Machine-learning estimates, not calculations

Task: estimate the estimated HSE06 result for the nearest-neighbour pair of one Be atom in an interstitial position and the N interstitial in monoclinic HfO2 (space group P21/c) (remark: shallow levels aren't counted).
Answer: ε(-1/-3) − E_V 5.39 eV